Machine-learning estimates, not calculations

According to ML-estimated r²SCAN+rVV10, I4/mcm Co2B(101) on Fm-3m CaF2(110) (remark: this method failed a lab check: work of separation) has a work of separation of 1.06 J/m2.

At the ML-estimated r²SCAN+rVV10 level, trigonal Ge2As2Te5 (0001) grown on cubic Na2S (111) shows a work of separation of 0.26 J/m2.